crystal & symmetry & case & theory & remark & result \\
\hline
CoNbO4 & C2/m & - & ML-r²SCAN & - & low-frequency dielectric constant 13 \\
SrAl$_2$O$_4$ & P6$_3$, No. 173 & H$_{\mathrm{i}}$ & an ML model of the study of a defect (r2SCAN, against HSE06's band edges) & further charges may be stable & ΔH$_f$ of the defect at E$_F$ = E$_{VBM}$ + E$_g$/2 in its most favorable growth limit 1.0 eV \\
SrBiSbO$_6$ & P-31c, No. 163 & - & ML-DD-RSH-CAM & - & estimated band gap 4.8 eV \\
CaMoO$_4$(001)/MgS(100) interface & - & - & ML-r2SCAN+rVV10 with HSE06 band edges & - & valence-band edge of CaMoO$_4$ above that of MgS -2.8 eV \\
GeAsO$_3$F & P2$_1$/c, No. 14 & - & ML-HSE & - & electronic contribution to the dielectric constant 3.0 \\
ZrIr$_3$(110)/Zn$_2$SiO$_4$(21-31) & - & - & ML-r2SCAN+rVV10 with HSE06 band edges & this method failed a lab check & φ$_{Bn}$ 1.4 eV \\
ZrNb$_9$C$_2$N$_5$ & C2/c, No. 15 & Va$_{\mathrm{N}}$[0], μ_N at the N-rich limit & ML-r²SCAN & - & formation energy 2.6 eV \\
orthorhombic SrHfO$_3$ & Pnma, No. 62 & pair of Hf_Sr and Sr_Hf antisite defects, charge: 0 & ML-r²SCAN & - & formation energy of a pair of neighbouring anti-site defects 4.5 eV \\
largely disordered Zr$_3$Os on an a-Al$_2$O$_3$ substrate, interfacial oxygen 2 nm⁻² & - & - & ML-r²SCAN & a learned potential made the glass & unrelaxed work of separation 3.6 J/m2 \\
Ca$_3$ScAlSb$_4$ & P2$_1$, No. 4 & (10-1) face & ML-r2SCAN+rVV10 & - & ionization potential 4.0 eV \\
BaZnP$_2$Se$_6$ & P2$_1$, No. 4 & - & ML-r2SCANh & - & estimated band gap 2.9 eV \\
amorphous Ga53In47 oxide & - & - & ML-r2SCAN+rVV10 & a learned potential made the glass & mass density (ρ) 6.1 g/cm³ \\